Neural-network predictions for materials that may not exist (not first-principles results):

When Gd2Mg2SnO7 (Pnma) is calculated with ML-DFT (r2SCAN), the ε∞ (r2SCAN) is 3.87.
We ran ML-DFT (r2SCAN) on ordered Ba0.25Ca0.75F2 (Pm-3m) and found that its high-frequency dielectric constant is 2.25.
When Rb2Mg3Cl8 (Fmmm) is calculated with ML-r2SCAN+rVV10, the CBM effective mass is 0.42 m₀.
We ran ML-hybrid DFT (HSE06) on Cu on Al's site in InAlSb2 (R3m) (remark: further charges may be stable) and found that its transition level ε(0/−) measured from the VBM is 0.01 eV.